Surrogate-model predictions (not first-principles results)

When trigonal RbTlMnSe2 (space group No. 156) is calculated with ML-hybrid DFT (HSE06), the estimated band gap is 2.04 eV.
When tetragonal Al2HfS5 (space group No. 141) is calculated with ML-hybrid DFT (HSE06), the estimated band gap is 1.75 eV.